Machine-learning estimates for possibly hypothetical materials (not simulated directly).

Calculations on amorphous Sb63La32Ti5 oxynitride with 23% N with ML-DFT-r2SCAN (remark: a learned potential made the glass) yield a predicted gap with tail states of 2.37 eV.
With ML-r2SCAN+rVV10, we obtain for LiInOF2 (space group Pnma) a predicted band gap of 2.97 eV.
Calculations on NbP(001) (I4<sub>1</sub>md) on a HfIr<sub>3</sub>(111) (Pm-3m) substrate with ML-r2SCAN+rVV10 (remark: this method failed a lab check) yield a work of separation of 5.22 J/m².
Calculations on the (100) surface of HgBe<sub>2</sub>S<sub>3</sub> (space group Cmc2<sub>1</sub>) (from the bulk band edges) with ML-r2SCAN+rVV10 yield an ionization potential of 6.35 eV.
Calculations on a film of largely disordered Ti<sub>3</sub>Au on a-ZrO<sub>2</sub>, with 7 O/nm² at the interface with ML-DFT-r2SCAN (remark: a learned potential made the glass; this method failed a lab check) yield an effective work function of 3.68 eV.
Calculations on YLuSc<sub>4</sub>Ge<sub>4</sub>B<sub>8</sub>Rh<sub>10</sub> (space group P-4m2) with ML-DFT-r2SCAN yield a plasma frequency of 2.97 eV.
With an ML model of the study of adsorption in HSE06 (starting from r2SCAN's structures), we obtain for the (010) surface of Fr4NiPtP4 (space group Amm2) an adsorption energy of H by HSE06 of -0.01 eV.
Calculations on NaSmSe<sub>2</sub> (space group R-3m) with ML-DFT-r2SCAN yield a mean electron effective mass of 0.50 electron masses.
Calculations on a film of largely disordered BeIr on a-Al<sub>2</sub>O<sub>3</sub> with ML-DFT-r2SCAN (remark: a learned potential made the glass; this method failed a lab check) yield an effective work function of 4.58 eV.
With ML-DFT-r2SCAN, we obtain for TiIrPdAl (space group F-43m) a plasma frequency of 3.61 eV.
With ML-DFT-r2SCAN, we obtain for a neutral vacancy on the oxygen sublattice (V<sub>O</sub>) in pyrochlore Y<sub>2</sub>Rh<sub>2</sub>O<sub>7</sub> (O-rich growth conditions) a formation energy of 2.74 eV.
Calculations on K<sub>2</sub>Pd<sub>3</sub>S<sub>4</sub> (space group Fddd) with ML-r2SCAN+rVV10 yield a shear modulus of 10.7 GPa.